Machine-learning estimates for known or invented materials (not first-principles results).

With ML-r2SCAN, we obtain for amorphous Al2O3-Y2O3-SiO2-Sc2O3 (21.8 mol% Y2O3, 18.2 mol% SiO2 and 8.2 mol% Sc2O3, balance Al2O3) (remark: a learned potential made the glass) an energy of formation per atom of -3.33 eV atom⁻¹.
Calculations on 1L PtSe2 in contact with Fe(110) with ML-r2SCAN+rVV10 with HSE06 band edges (remark: this method failed a lab check) yield a barrier height Φ_Bn of 1.15 eV.
With ML-r2SCAN, we obtain for monoclinic La3Y3Mg2ZnIn2Si [Pm] a formation energy of -0.48 eV atom⁻¹.
With ML-r2SCAN+rVV10, we obtain for bilayer SbS2 (remark: this method failed a lab check) an interfacial work of separation of 0.318 J/m2.
Calculations on tetragonal Ga2B [I4/mmm] with ML-r2SCAN yield a formation energy of 0.26 eV atom⁻¹.
Calculations on triclinic Nd(NH2SO3)3·2H2O [P-1] with ML-r2SCAN+D4 yield a shear elastic modulus of 15.9 GPa.
With ML-r2SCAN+rVV10, we obtain for amorphous MgO-Ta2O5-ZrO2 (21.2 mol% Ta2O5 and 12.1 mol% ZrO2, balance MgO) (remark: a learned potential made the glass) a ΔE_form of -3.09 eV atom⁻¹.
Calculations on a film of crystalline VAlC2 on HfO2, interfacial oxygen 7 nm⁻² with ML-r2SCAN (remark: a learned potential made the glass; this method failed a lab check) yield a metal gate effective work function of 4.13 eV.